Formula  Space group  System  Theory  Remark  Result
ZnLuPO4  R3m  -  ML-r2SCAN, quasi-harmonic to first order  -  mean linear thermal expansion at 300 K by r2SCAN 4 10⁻⁶/K
β-Al0.75In0.5Ga0.75O3/β-Ga1.25Al0.75O3 heterojunction (substrate: β-Al1.5In0.5O3(010))  -  -  an ML model of a dielectric-dependent hybrid with spin–orbit coupling  this method failed a lab check  electron barrier from the first layer into the second 0.8 eV
BiSb5  No. 9  -  ML-r2SCAN+rVV10  -  bulk modulus 35 GPa
GeO2  P3121  Sm on Ge's site  ML-PBE0  further charges may be stable; 4f levels left out  transition level above valence band (+1/0) 1.5 eV